Learned estimates of DFT results for real and hypothetical materials (not first-principles results).

ML-r2SCAN run on Ti4NbIr [No. 12] finished: predicted band gap = 0.00 eV
ML-r2SCAN+D4 run on K2CaI4 [No. 55] finished: predicted band gap = 4.28 eV
ML-r2SCAN+rVV10 run on Rb5WSbSe8 [P-4] finished: predicted band gap = 1.28 eV
ML-r2SCAN run on Co5Ge2 [No. 12] finished: predicted band gap = 0.00 eV
ML-r2SCAN run on TiMnGe2 [Pbam] finished: predicted band gap = 0.00 eV
ML-r2SCAN0 run on Li2CaTiO4 [No. 31] finished: predicted band gap = 7.54 eV
ML-r2SCAN+rVV10 run on MgIn10Se10S6 [Cm] finished: predicted band gap = 0.92 eV
ML-r2SCAN run on Mg2NbBO6 [Pnma] finished: predicted band gap = 4.27 eV